{"formula": "HfIr3 intermetallic", "sg": "P63/mmc, hexagonal", "xc": "ML-r2SCAN", "vibrational Helmholtz free energy at 600 K [meV per atom]": -176}
{"formula": "monoclinic Hf2Te(001) deposited on orthorhombic Ag2BaSnSe4(010)", "xc": "ML-r2SCAN+rVV10", "interface dipole [eV]": -1.2}
{"formula": "CuSb2PbO6", "sg": "R3, rhombohedral", "xc": "ML-r2SCAN+U", "mass-specific isochoric heat capacity at 298 K [J/(g K)]": 0.33}
{"formula": "ScNi2Ag", "sg": "I4/mmm", "xc": "ML-r2SCAN", "opaque-surface solar absorptance α_sol [%]": 41}
{"formula": "YCr4Al8", "sg": "I4/mmm", "xc": "ML-r2SCAN", "V/N [Å3/atom]": 16}
{"formula": "Hg4ScBr", "sg": "P-1", "xc": "ML-r2SCAN", "cohesive energy per atom [eV per atom]": 1.9}
{"formula": "copper gold vanadium sulfide (Cu2AuV3S6)", "sg": "P-62m, hexagonal", "xc": "ML-r2SCAN", "lower limit of lattice thermal conductivity [W m⁻¹ K⁻¹]": 1.0}
{"formula": "ZrZn11Ag21Pd intermetallic", "sg": "Cm, monoclinic", "xc": "ML-r2SCAN", "total DOS at the Fermi energy [per eV per atom]": 0.30}
{"formula": "Co3(VO4)2", "sg": "P-1", "xc": "ML-r2SCAN", "r2SCAN E_g w/o SOC [eV]": 1.5}
{"formula": "palladium platinum selenide (Pd12Pt8Se5)", "sg": "P-3m1, trigonal", "xc": "ML-r2SCAN", "colour parameter L*": 81}
{"formula": "Al4Ga2Sb3P3", "sg": "Cc, monoclinic", "xc": "ML-r2SCAN+rVV10 and r2SCAN", "m*_pol (electron) [m_0]": 0.34}
{"formula": "barium gallium tin arsenide (Ba2GaSnAs)", "sg": "P21/m, monoclinic", "xc": "ML-r2SCAN+rVV10", "colour parameter L*": 66}
{"formula": "SrY2TeP", "sg": "Pmmn, orthorhombic", "xc": "ML-HSE06", "predicted band gap including spin-orbit coupling [eV]": 0.0}
{"formula": "cubic Nb3Pt(100) on a chalcopyrite CaGeN2(001) substrate", "xc": "ML-r2SCAN+rVV10 with HSE06 band edges", "remark": "this method failed a lab check", "p-type Schottky barrier height [eV]": 2.2}
{"formula": "Ta6RhGa", "sg": "Pm-3", "xc": "ML-r2SCAN", "C44 [GPa]": 79}
{"formula": "CeYH2F4", "sg": "P63mc", "xc": "ML-r2SCAN+rVV10 shifted to the HSE06 gap", "real refractive index (589 nm)": 1.6}
{"formula": "nickel molybdenum oxide (Ni2MoO5)", "sg": "C2/m, monoclinic", "xc": "ML-r2SCAN and HSE06", "highest polar longitudinal optical phonon frequency [1/cm]": 981}
{"formula": "ZnSe0.625Te0.375/AlAs0.4375Sb0.5625 grown on InAs(001)", "xc": "ML-HSE06 + SOC", "predicted energy gap of AlAs0.4375Sb0.5625 [eV]": 1.4}
{"formula": "RuP3O9", "sg": "P-1", "xc": "ML-r2SCAN shifted to the HSE06 gap", "threshold energy for direct absorption of 10 per micrometer [eV]": 4.5}
{"formula": "Au5V2Sb2", "sg": "C2/m", "xc": "ML-r2SCAN+rVV10", "imaginary dielectric function ε_2 (interband only) at 3 eV": 16}
{"formula": "niobium hafnium carbide (Nb3Hf3C)", "sg": "Fd-3m, cubic", "xc": "ML-r2SCAN", "energy of zero-point lattice vibrations [meV per atom]": 35}
{"formula": "nickel zirconium oxide (Ni2ZrO4)", "sg": "Fd-3m, cubic", "case": "(100) face", "xc": "ML-r2SCAN+U", "predicted surface band gap [eV]": 2.7}
{"formula": "Ac3Si6N11", "sg": "P4bm, tetragonal", "xc": "ML-r2SCAN", "largest piezoelectric energy harvesting (PEH) figure of merit [GPa]": 1.9}
{"formula": "nickel iridium rhodium oxide (NiIrRh2O6)", "sg": "Cmmm, orthorhombic", "xc": "ML-r2SCAN+U", "electron spin polarisation at ε_F [%]": 2}